Estimates, from a fitted model

Table. ML-estimated band gap [eV].
AgZn2InSe4 is 1.42
Zn0.49Mn0.49Co2.01O4 is 1.39
K2Ga2Se5 is 2.16
Bi1.9Gd0.1O3 is 3.09
TiPN3 is 2.07
Ge2H6Se (Pbcn) is 4.11
Ba2Sc2O5 is 4.58
TeAuAs is 0.68